{"compound": "Sc5ZrSb6", "space_group": "C2/m", "method": "ML-r2SCAN+rVV10", "ε2 at 0.75 eV excluding the intraband (Drude) term": 9.9}
{"compound": "ScGaBi", "space_group": "I4/mmm, #139", "method": "ML-r2SCAN+rVV10", "ε2 at 0.75 eV excluding the intraband (Drude) term": 40.4}
{"compound": "NbCoZn", "space_group": "P-62m, #189", "method": "ML-DFT-r2SCAN", "ε2 at 0.75 eV excluding the intraband (Drude) term": 42.4}
{"compound": "TaRhSn", "space_group": "P-62m, #189", "method": "ML-DFT-r2SCAN", "ε2 at 0.75 eV excluding the intraband (Drude) term": 22.8}
{"compound": "Sc4Fe3Sn", "space_group": "Pmm2, #25", "method": "ML-DFT-r2SCAN", "ε2 at 0.75 eV excluding the intraband (Drude) term": 40.4}
{"compound": "V4Ir2Rh5", "space_group": "P63/mmc, #194", "method": "ML-DFT-r2SCAN", "ε2 at 0.75 eV excluding the intraband (Drude) term": 71}
{"compound": "Ti2Pd9Zn", "space_group": "P4/mmm, #123", "method": "ML-DFT-r2SCAN", "ε2 at 0.75 eV excluding the intraband (Drude) term": 24.9}
{"compound": "Bi2PtO4", "space_group": "I4cm, #108", "method": "ML-DFT-r2SCAN", "ε2 at 0.75 eV excluding the intraband (Drude) term": 2.82}
{"compound": "La5RhGa4", "space_group": "P4/mmm", "method": "ML-DFT-r2SCAN", "ε2 at 0.75 eV excluding the intraband (Drude) term": 45.3}
{"compound": "strontium-intercalated graphite (SrC6)", "method": "ML-DFT-r2SCAN", "ε2 at 0.75 eV excluding the intraband (Drude) term": 8.6}
{"compound": "Hf2NiY3", "space_group": "Pmm2, #25", "method": "ML-DFT-r2SCAN", "ε2 at 0.75 eV excluding the intraband (Drude) term": 44.1}
{"compound": "Zn3Ga", "space_group": "C2/c", "method": "ML-DFT-r2SCAN", "ε2 at 0.75 eV excluding the intraband (Drude) term": 48.6}
{"compound": "W2Co21B6", "space_group": "Fm-3m, #225", "method": "ML-DFT-r2SCAN", "ε2 at 0.75 eV excluding the intraband (Drude) term": 61}
{"compound": "Ni3Ge3Ga", "space_group": "Cmcm", "method": "ML-DFT-r2SCAN", "ε2 at 0.75 eV excluding the intraband (Drude) term": 45.2}
{"compound": "Y11LuBiTe5Se4", "space_group": "R-3m", "method": "ML-r2SCAN+rVV10", "ε2 at 0.75 eV excluding the intraband (Drude) term": 34.2}
{"compound": "Tb3Ce8Y4Hf4Zn2", "space_group": "P4/mmm, #123", "method": "ML-DFT-r2SCAN", "ε2 at 0.75 eV excluding the intraband (Drude) term": 57}
{"compound": "PdCu2Mg8", "space_group": "Imm2, #44", "method": "ML-DFT-r2SCAN", "ε2 at 0.75 eV excluding the intraband (Drude) term": 56}
{"compound": "Fe4Ni2Pt", "space_group": "P2/m, #10", "method": "ML-DFT-r2SCAN", "ε2 at 0.75 eV excluding the intraband (Drude) term": 36.2}
{"compound": "Y3Mg6Zr8Pd11Au2", "space_group": "Imma, #74", "method": "ML-DFT-r2SCAN", "ε2 at 0.75 eV excluding the intraband (Drude) term": 56}
{"compound": "Sr3Ga2As4", "space_group": "C2/m, #12", "method": "ML-r2SCAN+rVV10", "ε2 at 0.75 eV excluding the intraband (Drude) term": 1.65}
{"compound": "Cu2Zn3Au4", "space_group": "C2/m, #12", "method": "ML-DFT-r2SCAN", "ε2 at 0.75 eV excluding the intraband (Drude) term": 42.8}
{"compound": "Y7Mn3Ni18Sn8", "space_group": "P-4m2, #115", "method": "ML-DFT-r2SCAN", "ε2 at 0.75 eV excluding the intraband (Drude) term": 45.2}
{"compound": "Ca2CoPt4Ge3", "space_group": "P-4m2", "method": "ML-DFT-r2SCAN", "ε2 at 0.75 eV excluding the intraband (Drude) term": 50.0}
{"compound": "Nb2SbAsPd4", "space_group": "R3m, #160", "method": "ML-DFT-r2SCAN", "ε2 at 0.75 eV excluding the intraband (Drude) term": 34.9}
{"compound": "YNi4Zn8", "space_group": "I4/mmm, #139", "method": "ML-DFT-r2SCAN", "ε2 at 0.75 eV excluding the intraband (Drude) term": 47.2}
{"compound": "Pr2BiCu", "space_group": "P4/nmm, #129", "method": "ML-r2SCAN+rVV10", "ε2 at 0.75 eV excluding the intraband (Drude) term": 26.3}
{"compound": "HfTi2Si4B2", "space_group": "Pm-3m, #221", "method": "ML-DFT-r2SCAN", "ε2 at 0.75 eV excluding the intraband (Drude) term": 39.4}
{"compound": "Ag2RuSe", "space_group": "P-31m, #162", "method": "ML-DFT-r2SCAN", "ε2 at 0.75 eV excluding the intraband (Drude) term": 14.9}
{"compound": "MgMn3Al14FeCo2", "space_group": "Fm-3m", "method": "ML-DFT-r2SCAN", "ε2 at 0.75 eV excluding the intraband (Drude) term": 48.9}
{"compound": "Mn3Se2S4", "space_group": "P3m1", "method": "ML-DFT-r2SCAN", "ε2 at 0.75 eV excluding the intraband (Drude) term": 8.0}
{"compound": "Mg2V3W", "space_group": "R-3m, #166", "method": "ML-DFT-r2SCAN", "ε2 at 0.75 eV excluding the intraband (Drude) term": 50.0}
{"compound": "LaNb2B6", "space_group": "Cmmm, #65", "method": "ML-DFT-r2SCAN", "ε2 at 0.75 eV excluding the intraband (Drude) term": 35.3}